Machine-learning estimates for materials that may not exist.

Compound; Symmetry; Method; Result
Au2ZnSiSe2S2; I-4m2; ML-HSE06 with spin-orbit coupling where it matters, over all directions; electron effective mass 0.200 m_e
ScTa9Cd3Pd4W; P2_1/m; ML-DFT-r2SCAN; ΔE_f -0.18 eV/atom
KHI2; Pmmn; ML-DFT-r2SCAN; static dielectric constant 7.7
Li2YMn2Zr2N6H; C2; ML-DFT-r2SCAN; shear modulus G 91 GPa